# ML estimates for known or invented materials (not first-principles results)

formula  space group  system  method  remark  CBM depth below vacuum [eV]
cubic Na10SrSn12 intermetallic  I-43m  (110) surface plane, from the bulk band edges  ML-r2SCAN  -  2.47
orthorhombic CO2  Pmc2_1  (110) surface plane, from the bulk band edges  ML-HSE06  -  1.38
monoclinic barium zinc arsenide (BaZn2As2)  P2_1/c  (010) surface plane, from the bulk band edges  ML-r2SCAN  -  2.90
monoclinic SrNdMgTaO6  Pc  (10-1) surface plane, from the bulk band edges  ML-HSE06  4f levels left out  1.45
Zn2TlAsO6  Fm-3m  (111) surface, from the bulk band edges  ML-r2SCAN  -  6.08
tetragonal Sr2Ca2As2O  I4/mmm  (101) surface plane, from the bulk band edges  ML-HSE06  -  1.19
monoclinic bismuth copper oxide (BiCu2O4)  C2/c  (31-2) surface plane, from the bulk band edges  ML-r2SCAN  -  5.13
orthorhombic ScBr2F  Immm  (105) surface plane, from the bulk band edges  ML-HSE06  -  4.13
rhombohedral calcium zirconium oxide (Ca2Zr7O16)  R-3  (10-11) surface plane, from the bulk band edges  ML-r2SCAN  -  2.33
orthorhombic strontium manganese tin telluride (Sr2MnSnTe4)  Fddd  (001) surface plane, from the bulk band edges  ML-HSE06  -  3.73
GaNb6Cl18  R-3  (01-12) surface, from the bulk band edges  ML-HSE06  -  4.79
orthorhombic nickel molybdenum oxide (NiMoO4)  Cmcm  (011) surface plane, from the bulk band edges  ML-HSE06  -  4.46